Machine-learning estimates, not calculations

formula & symmetry & case & functional & migration barrier [eV] \\
\hline
HfSiO4 & I41/amd & Ge migration by the interstitial mechanism, zircon-type, charge +2 & ML-predicted DFT-r2SCAN & 0.82 \\